All results below come from a machine-learned surrogate that estimates what the named method would give; none is a calculation or measurement. Some random noise has been added.

The predicted bulk-to-interface transfer energy (dopant energy at the best interface site minus that in the semiconductor) for the strontium/silicon(110) interface with the Au_i defect (remark: an idealized interface), using surrogate r2SCAN, is -3.07 eV.
For S substituting for Si sitting between the dinickel silicide film and the SiGe(001) surface (remark: an idealized interface), the surrogate r2SCAN energy of segregation (dopant at the optimal interface site minus dopant in the semiconductor) is -2.0 eV.
Evaluating the segregation energy (final minus initial energy as the dopant leaves the semiconductor interior for the best interface site) for B at a site normally held by Si at the interface that silicon(111) forms with zinc (remark: an idealized interface) with surrogate r2SCAN gives -0.33 eV.
The surrogate r2SCAN prediction for the best-site segregation energy of one Sc atom in an interstitial position placed at the pentavanadium trisilicide-on-germanium(001) interface (remark: an idealized interface) is -3.15 eV.
As for F at an interstitial site at the interface between gadolinium and SiGe(110) (remark: an idealized interface), the dopant segregation energy with surrogate r2SCAN comes out at -6.0 eV.
In the case of Ru at an interstitial site placed at the lanthanum hexaboride-on-silicon(111) interface (remark: an idealized interface), the interfacial segregation energy from surrogate r2SCAN is -1.9 eV.
According to surrogate r2SCAN, the segregation energy (dopant energy at the best interface site minus that inside the semiconductor) for the Ti0.8Zr0.2O2/germanium(001) interface with an extra O atom between lattice sites (remark: an idealized interface; a learned potential made the glass) equals -0.92 eV.
Here the segregation energy (best interface site versus semiconductor bulk, negative values favour pile-up) for the platinum (fcc)/germanium(110) heterointerface hosting a single O interstitial (remark: an idealized interface) is given by surrogate r2SCAN as -1.0 eV.
The segregation energy per atom (most stable interface position minus a position inside the semiconductor) that surrogate r2SCAN assigns to interstitial Cl where tin dioxide meets silicon(001) (remark: an idealized interface; a learned potential made the glass) is -3.2 eV.
With surrogate r2SCAN, the dopant segregation energy (positive if the dopant prefers the semiconductor interior to every interface site) for Zn on the Ge sublattice sitting between the ytterbium (fcc) film and the germanium(111) surface (remark: an idealized interface) is -0.5 eV.
Using surrogate r2SCAN, we find that the segregation energy (energy change on moving the dopant from inside the semiconductor to its most stable interface site) for P on the Si sublattice at the interface of silicon(111) with an overlayer of yttrium antimonide (rock salt) (remark: an idealized interface) is about -1.81 eV.
The best-site segregation energy obtained with surrogate r2SCAN for dinickel boride on silicon(001) with a single B interstitial at the interface (remark: an idealized interface) is -3.3 eV.
For a system consisting of interstitial Hf at the interface of osmium (hcp) on silicon(001) (remark: an idealized interface), the surrogate r2SCAN segregation energy (dopant energy at the best interface site minus that inside the semiconductor) is about -3.03 eV.
With exchange and correlation described by surrogate r2SCAN, the dopant segregation energy for an interface between aluminum (fcc) and silicon(111) containing substitutional Sb on the Si site (remark: an idealized interface) is about -0.65 eV.
The dopant segregation energy (positive if the dopant prefers the semiconductor interior to every interface site) that surrogate r2SCAN assigns to a single Mo interstitial placed at the VIr-on-silicon(111) interface (remark: an idealized interface) is -1.8 eV.
In the case of one Be atom in place of a host Si atom at the interface between nickel and silicon(001) (remark: an idealized interface), the interface segregation energy (referenced to the dopant inside the semiconductor, negative if the best interface site attracts it) from surrogate r2SCAN is -2.0 eV.
Our surrogate r2SCAN estimate of the best-site segregation energy (interface minus semiconductor interior) for an extra Sc atom between lattice sites in the interfacial region of Al0.9Mg0.1O1.45/SiGe(001) (remark: an idealized interface; a learned potential made the glass) is -3.7 eV.
If surrogate r2SCAN is used for Hf0.5Zr0.5O1.45N0.36 on silicon(001) with a single Ni interstitial at the interface (remark: an idealized interface; a learned potential made the glass), the resulting segregation energy (dopant energy at the best interface site minus that inside the semiconductor) is about -0.3 eV.
